Estimates from a network trained on simulations for materials that may not exist.

[ML-HSE06] Cs3Np2O7 [I4/mmm]: estimated band gap = 2.56 eV
[ML-HSE06] AgErTe2 [P-42_1m], N on the Te site (N_{Te}) (remark: further charges may be stable; 4f levels left out): acceptor level (0/-1) above E_v = 0.00 eV